Crystal, Method, Remark, Work of separation [J/m²]
"I-43m Pd16S7(110)/F-43m ZnS(110) interface, coincidence cell 2", ML-r²SCAN+rVV10, this method failed a lab check, 1.22